Approximate values: calculated results with some random noise added.

The approximate HSE06 hybrid DFT number for the migration barrier in all three dimensions of Mn migration by the interstitial mechanism in BN (F-43m, zinc-blende, charge +2, unpaired electrons: 1) (remark: If the spin changes on the way, to 3 unpaired electrons, the barrier in r2SCAN could be as low as 2.72 eV; If the spin changes on the way, to 3 unpaired electrons, the barrier in HSE06 could be as low as 2.59 eV) is about 2.94 eV.
Approximate r2SCAN meta-GGA migration barrier in all three dimensions for Mo migration by the vacancy mechanism in TiN (Fm-3m, rock-salt, on Ti's site, paired with a vacancy of Ti) (remark: The test that the top is a first-order saddle didn't settle): about 4.27 eV.
Within the approximate r2SCAN meta-GGA approximation, the migration barrier in all three dimensions for Mn migration by the interstitial mechanism in C (Fd-3m, diamond-cubic, charge 0, unpaired electrons: 1) (remark: If the spin changes on the way, to 3 unpaired electrons, the barrier in r2SCAN could be as low as 1.38 eV; If the spin changes on the way, to 3 unpaired electrons, the barrier in HSE06 could be as low as 0.82 eV) takes the value about 1.44 eV.
If you need the (0 0 1) in-plane migration barrier for S migration by the vacancy mechanism in BeO (P63mc, wurtzite, on O's site, paired with a vacancy of O, charge 0) (remark: At the highest saddle the closed shell isn't the lowest electronic state), approximate HSE06 hybrid DFT gives about 5.3 eV.
Evaluating the migration barrier in all three dimensions for Al_i diffusion in ZnTe (zinc telluride) (F-43m, zinc-blende, q = +1) with approximate HSE06 hybrid DFT gives 0.9 eV.
What does approximate r2SCAN meta-GGA give for the migration barrier in all three dimensions of vacancy-assisted diffusion of substitutional Al on Ag sites in Ag (Fm-3m, fcc)? 1.0 eV.
We report the approximate HSE06 hybrid DFT migration barrier in all three dimensions for Si_i diffusion in AlAs (aluminum arsenide) (F-43m, zinc-blende, q = 0) (remark: At the highest saddle the closed shell isn't the lowest electronic state; If the spin changes on the way, to 2 unpaired electrons, the barrier in r2SCAN could be as low as 0.52 eV) as about 0.40 eV.
What does approximate r2SCAN meta-GGA give for the migration barrier in all three dimensions of vacancy-assisted diffusion of substitutional Al on Ta sites in Ta (Im-3m, bcc)? about 0.92 eV.
Within approximate r2SCAN meta-GGA, the (0 0 1) in-plane migration barrier for Si_i diffusion in BN (P63/mmc, hexagonal, q = 0, unpaired electrons: 2) comes to 0.59 eV.
